Zn2Al2Te5 (space group P21) | ML-r2SCAN | longitudinal piezoelectric d constant maximised over direction 1.5 pC/N
Cu₂Sn₂Th (space group P4/nmm) | ML-r2SCAN | plasmonic quality factor −ε1/ε2 at 633 nm 0.04